Surrogate-model predictions

I4/mcm W2B(101) on R-3m Ti5Al2C3(0001) by ML-r²SCAN+rVV10 => ideal work of separation 5.09 J/m2
Pnnm OsP2(001) on P63/mmc ScAl3C3(0001) by ML-r²SCAN+rVV10 => ideal work of separation 1.9 J/m2
fcc Ag(110)/wurtzite CuI(11$\bar{2}$0) by ML-r²SCAN+rVV10 (remark: this method failed a lab check: work of separation) => ideal work of separation 0.73 J/m2
P-4m2 CdZnTe2(112) [zincblende (110)] on R-3m RbNdS2(10-14) by ML-r²SCAN+rVV10 => ideal work of separation 0.39 J/m2
Ca(001) deposited on wurtzite-type AlN(10$\bar{1}$0) by ML-r²SCAN+rVV10 (remark: this method failed its lab check) => ideal work of separation 1.74 J/m2
orthorhombic Mg$_2$SiO$_4$(100)/orthorhombic Ca$_2$SnO$_4$(010) by ML-r²SCAN+rVV10 => ideal work of separation 1.93 J/m2
cubic ZrN(100)/cubic MgPd(110) by ML-r²SCAN+rVV10 => ideal work of separation 1.84 J/m2
hexagonal YCu$_5$(0001)/cubic MgS(100) by ML-r²SCAN+rVV10 (remark: this method failed a lab check: work of separation) => ideal work of separation 1.05 J/m2
bcc Mo(111)/cubic ScPt$_3$(100) by ML-r²SCAN+rVV10 => ideal work of separation 4.46 J/m2
orthorhombic V$_3$B$_4$(001)/cubic TiRu(100) by ML-r²SCAN+rVV10 => ideal work of separation 6.88 J/m2
orthorhombic Ru$_5$Si$_3$(100)/C15 ScNi$_2$(111) by ML-r²SCAN+rVV10 => ideal work of separation 4.6 J/m2
Ir(111) on Ti2N(110) (anti-rutile structure) by ML-r²SCAN+rVV10 (remark: this method has passed no lab check, and failed one on pairs that react) => ideal work of separation 4.46 J/m2
Ca(111) deposited on orthorhombic perovskite-type NaTaO$_3$(120) by ML-r²SCAN+rVV10 (remark: this method failed a lab check: a work of adhesion's change between two substrates) => ideal work of separation 1.36 J/m2
hexagonal Hf(10$\bar{1}$1)/hexagonal MoS$_2$(0001) by ML-r²SCAN+rVV10 (remark: this method failed a lab check: work of separation) => ideal work of separation 2.64 J/m2
rhombohedral KYS$_2$(0001)/tetragonal Sr$_4$P$_2$O(110) by ML-r²SCAN+rVV10 => ideal work of separation 0.82 J/m2
hexagonal LaZn$_5$(10$\bar{1}$0)/cubic Pd$_3$Sn(110) by ML-r²SCAN+rVV10 => ideal work of separation 4.02 J/m2
A15 Cr$_3$Si(100)/cubic CdF$_2$(111) by ML-r²SCAN+rVV10 (remark: this method failed a lab check: work of separation) => ideal work of separation 1.59 J/m2
Pm-3m LaPd3(100) on I-4 Ni3P(110) by ML-r²SCAN+rVV10 => ideal work of separation 3.1 J/m2
Ni(001) deposited on rock salt-type ZrC(001) by ML-r²SCAN+rVV10 (remark: this method has passed no lab check, and failed one on pairs that react) => ideal work of separation 3.34 J/m2
P6/mmm VB2(10-12) on I4/mmm TaNi2(001) by ML-r²SCAN+rVV10 => ideal work of separation 5.27 J/m2
fcc Ni(111)/pyrite-type PdSb$_2$(111) by ML-r²SCAN+rVV10 => ideal work of separation 2.59 J/m2
AlB2-type YSi$_2$(10$\bar{1}$1)/tetragonal FePt(101) by ML-r²SCAN+rVV10 => ideal work of separation 2.99 J/m2
anti-ThCr2Si2-type Gd$_2$BiO$_2$(103)/cubic Yb(110) by ML-r²SCAN+rVV10 => ideal work of separation 1.26 J/m2
B2 VTc(110)/CrB-type TaB(001) by ML-r²SCAN+rVV10 => ideal work of separation 4.93 J/m2